Crystal, Symmetry, System, Functional, Remark, Predicted gap at face [eV]
Sr3NF3, #11, (1 0 -1) slab, ML-r2SCAN meta-GGA, -, 1.32
Cs2SnCl6, P21/c, (100) surface, ML-r²SCAN+rVV10, -, 3.22
HfAs2O7, Pa-3, (110) surface, ML-r2SCAN meta-GGA, -, 2.98
In2LiAgS4, #225, (3 3 1) slab, ML-r2SCAN meta-GGA, -, 0.69
Al4SnO7, #31, (0 1 0) slab, ML-r2SCAN meta-GGA, -, 3.36
stillwellite-type SrBPO5, -, (11-20) slab, ML-r2SCAN meta-GGA, -, 5.31
UK2O4, #55, (0 1 0) slab, ML-r2SCAN meta-GGA, -, 2.22
Cd2Na14O9, #147, (2-1-11) slab, ML-r²SCAN+U, -, 1.35
PrSbS3, #33, (0 1 0) slab, ML-r2SCAN meta-GGA, 4f levels left out, 1.13
Cr3Sb4N4H10O2S8, #2, (0 0 1) slab, ML-r²SCAN+rVV10, -, 1.33
NaCaGe2O6, #15, (0 1 0) slab, ML-r2SCAN meta-GGA, -, 0.98
Be4Cu2Sr9O14, #12, (0 0 1) slab, ML-r2SCAN meta-GGA, -, 2.23
Mg2HoRuO6, P21/c, (010) surface, ML-r2SCAN meta-GGA, 4f levels left out, 0.83
Sc2O4, #12, (0 0 1) slab, ML-r2SCAN meta-GGA, -, 3.90
SnNa2Cl6, #225, (1 1 0) slab, ML-r²SCAN+rVV10, -, 2.88
MgSrCa2S4, Imma, (110) surface, ML-r²SCAN+rVV10, -, 2.78
MnSO3, #11, (0 0 1) slab, ML-r2SCAN meta-GGA, -, 3.80
SrYLiSe3, Cmcm, (001) surface, ML-r²SCAN+rVV10, -, 1.86
ZnTe, -, (1 0 0) slab, ML-r²SCAN+rVV10, -, 1.74
BaCaBO3F, #8, (0 1 0) slab, ML-r2SCAN meta-GGA, -, 3.86
WSrBa2O6, #87, (1 0 0) slab, ML-r2SCAN meta-GGA, -, 2.84
HgAlSe2, I-42d, (110) surface, ML-r2SCAN meta-GGA, -, 1.04
AuSnCuLiO4, #11, (1 0 0) slab, ML-r2SCAN meta-GGA, -, 0.47
Cs3Tc2Cl9, P63/mmc, (10-11) surface, ML-r²SCAN+rVV10, -, 0.90
InGaP2, I-42d, (110) surface, ML-r2SCAN meta-GGA, -, 1.40
CuSr6Rb2F19, #2, (0 1 0) slab, ML-r2SCAN meta-GGA, -, 0.78
NiSnF5, P-1, (001) surface, ML-r²SCAN+U, -, 2.54
Mg4Fe4Se3SO22, P21/m, (001) surface, ML-r²SCAN+U, -, 2.03
Bi2Mg3S6, #166, (0001) slab, ML-r²SCAN+rVV10, -, 1.36
Zn2OSe, #122, (1 1 2) slab, ML-r2SCAN meta-GGA, -, 1.17
BaSe2F10, C2/c, (100) surface, ML-r²SCAN+rVV10, -, 5.34
Y2RaH2O5, #176, (11-20) slab, ML-r2SCAN meta-GGA, -, 3.82